ML-r²SCAN and r²SCAN+rVV10 predicts that RbTbS2 (R-3m, #166) has an index of refraction (n) of 2.12.
ML-r²SCAN gives Sr20Al6Ge9Pd5 (Pmmm, #47) a universal elastic anisotropy index of 0.143.
ML-r²SCAN+U gives Li2NiS2 (Immm, #71) (calculated at 300 K) a Cv-weighted anharmonic phonon linewidth as % of frequency of 2.13.
ML-r²SCAN gives MgHfPdZn (F-43m, #216) a real part of the dielectric function at 633 nm of -4.0.